These calculated values have been blurred a little, so none is exact

formula, symmetry, system, theory, remark, charge transition level (+1/0) below the conduction band minimum [eV]
4H-SiC, P63mc, Si monovacancy directly beside B occupying one Si site, approximate HSE06, B_Si–v_Si(+1) can rearrange into a lower defect; B_Si–v_Si(0) can rearrange into a lower defect; B_Si–v_Si can rearrange into a lower defect; at or just beyond a band edge in HSE06, 3.18